# Predictions of a model fitted to DFT for materials that may not exist (not first-principles results)

When a monoclinic RaCa6Pd3O12(001) slab (C2) is calculated with ML-DFT (r2SCAN), the surface energy σ is 1.06 J/m².